Estimated by a model fitted to DFT

ML-HSE06 predicts that one Ta atom in place of a host Al atom paired with Li at a site normally held by Al at nearest-neighbour distance in α-Al2O3 has a stabilization energy of the pair in Li_Al(-1) + Ta_Al(+2) → Li_Al–Ta_Al(+1) of 1.42 eV.